Approximate values from a learned model for real and hypothetical materials (not calculations)

ML-HSE06 with spin–orbit coupling predicts that the gallium arsenide/Hg₀.₁₂₅Cd₀.₃₇₅Mg₀.₅S heterojunction grown on InP(110) (remark: this method failed a lab check) has a conduction band lineup (Hg₀.₁₂₅Cd₀.₃₇₅Mg₀.₅S measured from GaAs) of 0.23 eV.
ML-HSE06 with spin–orbit coupling gives CdSe/Hg0.4375Zn0.5625Te on ZnTe(001) (remark: this method failed a lab check) a conduction band lineup (Hg₀.₄₃₇₅Zn₀.₅₆₂₅Te measured from CdSe) of 0.50 eV.
ML-HSE06 with spin–orbit coupling predicts that the In₀.₁₂₅Al₀.₈₁₂₅Ga₀.₀₆₂₅N/In₀.₂₅Al₀.₀₆₂₅Ga₀.₆₈₇₅N heterojunction grown on AlN(0001) (remark: this method failed a lab check) has a conduction band lineup (In₀.₂₅Al₀.₀₆₂₅Ga₀.₆₈₇₅N measured from In₀.₁₂₅Al₀.₈₁₂₅Ga₀.₀₆₂₅N) of -1.14 eV.
ML-HSE06 with spin–orbit coupling predicts that the AlₓGa₁₋ₓAs (x = 0.625)/InₓAl₁₋ₓP (x = 0.1875) heterojunction grown on GaP(001) (remark: this method failed a lab check) has a conduction band lineup (In₀.₁₈₇₅Al₀.₈₁₂₅P measured from Al₀.₆₂₅Ga₀.₃₇₅As) of -0.22 eV.
ML-HSE06 with spin–orbit coupling gives GaAs0.1875Sb0.8125/AlAs0.25Sb0.75 on GaAs(001) (remark: this method failed a lab check) a conduction band lineup (AlAs₀.₂₅Sb₀.₇₅ measured from GaAs₀.₁₈₇₅Sb₀.₈₁₂₅) of -0.24 eV.
ML-HSE06 with spin–orbit coupling gives the Si₁₋ₓGeₓ (x = 0.8125)/Si₁₋ₓGeₓ (x = 0.1875) heterojunction grown on Si₀.₂₅Ge₀.₇₅(001) (remark: this method failed a lab check) a conduction band lineup (Si₀.₈₁₂₅Ge₀.₁₈₇₅ measured from Si₀.₁₈₇₅Ge₀.₈₁₂₅) of -0.60 eV.
ML-HSE06 with spin–orbit coupling gives the zinc selenide/InₓAl₁₋ₓP (x = 0.625) heterojunction grown on ZnTe(001) (remark: this method failed a lab check) a conduction band lineup (In₀.₆₂₅Al₀.₃₇₅P measured from ZnSe) of 0.25 eV.
ML-HSE06 with spin–orbit coupling gives the gallium antimonide/ZnₓMg₁₋ₓSe (x = 0.4375) heterojunction grown on GaSb(001) (remark: this method failed a lab check) a conduction band lineup (Zn₀.₄₃₇₅Mg₀.₅₆₂₅Se measured from GaSb) of 0.05 eV.
ML-HSE06 with spin–orbit coupling gives the In₀.₆₈₇₅Ga₀.₃₁₂₅As₀.₅P₀.₅/ZnₓCd₁₋ₓSe (x = 0.375) heterojunction grown on GaSb(001) (remark: this method failed a lab check) a conduction band lineup (Zn₀.₃₇₅Cd₀.₆₂₅Se measured from In₀.₆₈₇₅Ga₀.₃₁₂₅As₀.₅P₀.₅) of 0.21 eV.
ML-HSE06 with spin–orbit coupling gives CdS0.125Se0.875/Hg0.5Mg0.5Se on GaSb(110) (remark: this method failed a lab check) a conduction band lineup (Hg₀.₅Mg₀.₅Se measured from CdS₀.₁₂₅Se₀.₈₇₅) of -0.10 eV.
ML-HSE06 with spin–orbit coupling predicts that the germanium/GaAs₁₋ₓSbₓ (x = 0.25) heterojunction grown on GaAs(001) (remark: this method failed a lab check) has a conduction band lineup (GaAs₀.₇₅Sb₀.₂₅ measured from Ge) of 0.02 eV.
ML-HSE06 with spin–orbit coupling predicts that the AlAs₁₋ₓPₓ (x = 0.125)/indium antimonide heterojunction grown on GaAs(110) (remark: this method failed a lab check) has a conduction band lineup (InSb measured from AlAs₀.₈₇₅P₀.₁₂₅) of -0.54 eV.
ML-HSE06 with spin–orbit coupling predicts that the Ge₁₋ₓSnₓ (x = 0.0625)/In₀.₃₁₂₅Ga₀.₆₈₇₅As₀.₃₁₂₅P₀.₆₈₇₅ heterojunction grown on GaAs(110) (remark: this method failed a lab check) has a conduction band lineup (In₀.₃₁₂₅Ga₀.₆₈₇₅As₀.₃₁₂₅P₀.₆₈₇₅ measured from Ge₀.₉₃₇₅Sn₀.₀₆₂₅) of 0.22 eV.
ML-HSE06 with spin–orbit coupling gives InAs0.375P0.625/CdSe on ZnTe(001) (remark: this method failed a lab check) a conduction band lineup (CdSe measured from InAs₀.₃₇₅P₀.₆₂₅) of -0.01 eV.
ML-HSE06 with spin–orbit coupling gives the InₓGa₁₋ₓAs (x = 0.6875)/InₓAl₁₋ₓSb (x = 0.75) heterojunction grown on InAs₀.₅₆₂₅Sb₀.₄₃₇₅(110) (remark: this method failed a lab check) a conduction band lineup (In₀.₇₅Al₀.₂₅Sb measured from In₀.₆₈₇₅Ga₀.₃₁₂₅As) of 1.31 eV.
ML-HSE06 with spin–orbit coupling gives the AlAs₁₋ₓPₓ (x = 0.6875)/GaAs₁₋ₓPₓ (x = 0.5625) heterojunction grown on GaAs(001) (remark: this method failed a lab check) a conduction band lineup (GaAs₀.₄₃₇₅P₀.₅₆₂₅ measured from AlAs₀.₃₁₂₅P₀.₆₈₇₅) of 0.47 eV.
ML-HSE06 with spin–orbit coupling gives the In₀.₁₈₇₅Al₀.₃₁₂₅Ga₀.₅N/aluminum nitride heterojunction grown on Al₀.₅Ga₀.₅N(10−10) (remark: this method failed a lab check) a conduction band lineup (AlN measured from In₀.₁₈₇₅Al₀.₃₁₂₅Ga₀.₅N) of 1.41 eV.
ML-HSE06 with spin–orbit coupling gives the In₀.₈₁₂₅Al₀.₁₂₅Ga₀.₀₆₂₅As/In₀.₆₂₅Al₀.₃₇₅As₀.₈₁₂₅Sb₀.₁₈₇₅ heterojunction grown on Zn₀.₆₂₅Cd₀.₃₇₅Se(001) (remark: this method failed a lab check) a conduction band lineup (In₀.₆₂₅Al₀.₃₇₅As₀.₈₁₂₅Sb₀.₁₈₇₅ measured from In₀.₈₁₂₅Al₀.₁₂₅Ga₀.₀₆₂₅As) of 0.38 eV.
ML-HSE06 with spin–orbit coupling predicts that the InₓAl₁₋ₓAs (x = 0.3125)/InₓGa₁₋ₓAs (x = 0.4375) heterojunction grown on InAs₀.₆₂₅P₀.₃₇₅(110) (remark: this method failed a lab check) has a conduction band lineup (In₀.₄₃₇₅Ga₀.₅₆₂₅As measured from In₀.₃₁₂₅Al₀.₆₈₇₅As) of -0.71 eV.
ML-HSE06 with spin–orbit coupling gives the In₀.₁₂₅Al₀.₈₇₅As₀.₅₆₂₅Sb₀.₄₃₇₅/In₀.₀₆₂₅Al₀.₂₅Ga₀.₆₈₇₅As₀.₄₃₇₅Sb₀.₅₆₂₅ heterojunction grown on InP(001) (remark: this method failed a lab check) a conduction band lineup (In₀.₀₆₂₅Al₀.₂₅Ga₀.₆₈₇₅As₀.₄₃₇₅Sb₀.₅₆₂₅ measured from In₀.₁₂₅Al₀.₈₇₅As₀.₅₆₂₅Sb₀.₄₃₇₅) of -0.18 eV.
ML-HSE06 with spin–orbit coupling gives In0.6875Al0.125Ga0.1875As0.1875P0.8125/In0.25Al0.375Ga0.375P on InAs0.625P0.375(001) (remark: this method failed a lab check) a conduction band lineup (In₀.₂₅Al₀.₃₇₅Ga₀.₃₇₅P measured from In₀.₆₈₇₅Al₀.₁₂₅Ga₀.₁₈₇₅As₀.₁₈₇₅P₀.₈₁₂₅) of 0.12 eV.
ML-HSE06 with spin–orbit coupling predicts that In0.6875Ga0.3125As/In0.125Al0.875P0.75Sb0.25 on InP(001) (remark: this method failed a lab check) has a conduction band lineup (In₀.₁₂₅Al₀.₈₇₅P₀.₇₅Sb₀.₂₅ measured from In₀.₆₈₇₅Ga₀.₃₁₂₅As) of 0.60 eV.
ML-HSE06 with spin–orbit coupling gives the InₓGa₁₋ₓAs (x = 0.125)/Si₁₋ₓGeₓ (x = 0.125) heterojunction grown on GaAs(001) (remark: this method failed a lab check) a conduction band lineup (Si₀.₈₇₅Ge₀.₁₂₅ measured from In₀.₁₂₅Ga₀.₈₇₅As) of -0.40 eV.
ML-HSE06 with spin–orbit coupling gives In0.25Al0.125Ga0.625As/Cd0.3125Mg0.6875S0.625Se0.375 on AlAs0.125P0.875(110) (remark: this method failed a lab check) a conduction band lineup (Cd₀.₃₁₂₅Mg₀.₆₈₇₅S₀.₆₂₅Se₀.₃₇₅ measured from In₀.₂₅Al₀.₁₂₅Ga₀.₆₂₅As) of -0.01 eV.